compound; functional; result
RbAu(110) (Pm-3m) with a LiF(100) (Fm-3m) overlayer; ML-r2SCAN+rVV10 with HSE06 band edges; CBO (LiF relative to RbAu) 5.21 eV
BaCu2O2(001) (I4_1/amd) with a Si2N2O(110) (Cmc2_1) overlayer; ML-r2SCAN+rVV10 with HSE06 band edges; CBO (Si2N2O relative to BaCu2O2) 2.76 eV
Ca4Sb2O(001) (I4/mmm) with a MgAs4(100) (P4_12_12) overlayer, coincidence cell 2; ML-r2SCAN+rVV10 with HSE06 band edges; CBO (MgAs4 relative to Ca4Sb2O) -0.24 eV
CaF2(111) (Fm-3m) with a MgSiAs2(110) (I-42d) overlayer; ML-r2SCAN+rVV10 with HSE06 band edges; CBO (MgSiAs2 relative to CaF2) -2.08 eV
SrP(10-10) (P-62m) with an InN(10-10) (P6_3mc) overlayer, coincidence cell 2; ML-r2SCAN+rVV10 with HSE06 band edges; CBO (InN relative to SrP) -1.53 eV
ZnS(110) (F-43m) with a P(010) (Cmce) overlayer; ML-r2SCAN+rVV10 with HSE06 band edges; CBO (P relative to ZnS) -0.99 eV
SiO2(101) (P4_32_12) with a MgS(100) (Fm-3m) overlayer, coincidence cell 2; ML-r2SCAN+rVV10 with HSE06 band edges; CBO (MgS relative to SiO2) -1.33 eV
ScAl3N4(010) (Cm) [wurtzite (11-20)] with a Ca3V2O8(201) (C2/m) overlayer, coincidence cell 2; ML-r2SCAN+rVV10 with HSE06 band edges; CBO (Ca3V2O8 relative to ScAl3N4) -1.74 eV